Surrogate-model predictions

With estimated r²SCAN+rVV10, we obtain for Pm-3m LaPd3(100) on P63/mmc MoTe2(0001) (remark: this method failed a lab check: work of separation) a work of separation of 1.34 J/m².
With estimated r²SCAN+rVV10, we obtain for the fcc Ag (111)/tetragonal WSi₂ (001) interface a work of separation of 2.18 J/m².
With estimated r²SCAN+rVV10, we obtain for the B2 TbMg (110)/tetragonal Na₂HgO₂ (110) interface (remark: this method failed a lab check: work of separation) a work of separation of 2.28 J/m².
Calculations on the C15 HfMo₂ (100)/cubic Fe (110) interface with estimated r²SCAN+rVV10 yield a work of separation of 4.44 J/m².
With estimated r²SCAN+rVV10, we obtain for the cubic MgTe₂ (110)/orthorhombic P₂O₅ (100) interface a work of separation of 0.57 J/m².
With estimated r²SCAN+rVV10, we obtain for Fm-3m Ca(100) on P63/mmc MoS2(0001) (remark: this method failed a lab check: work of separation) a work of separation of 1.38 J/m².
With estimated r²SCAN+rVV10, we obtain for the rhombohedral AlF₃ (112̄0)/1:2 ordered perovskite Ba₃MgNb₂O₉ (112̄0) interface a work of separation of 1.95 J/m².
Calculations on the tetragonal WB (001)/CsCl-type HoHg (100) interface with estimated r²SCAN+rVV10 yield a work of separation of 3.46 J/m².
With estimated r²SCAN+rVV10, we obtain for the cubic LaS (100)/fcc Ac (100) interface a work of separation of 1.39 J/m².
Calculations on the tetragonal Hf₃Si₂ (110)/monoclinic Ta₂O₅ (100) interface with estimated r²SCAN+rVV10 (remark: this method failed a lab check: work of separation) yield a work of separation of 3.12 J/m².
With estimated r²SCAN+rVV10, we obtain for the tetragonal Bi₂O₂Te (112)/tetragonal RbAgO (110) interface a work of separation of 0.57 J/m².
Calculations on the AlB2-type YSi₂ (101̄0)/hexagonal ZnS (101̄0) [4H polytype] interface with estimated r²SCAN+rVV10 (remark: this method failed a lab check: work of separation) yield a work of separation of 0.73 J/m².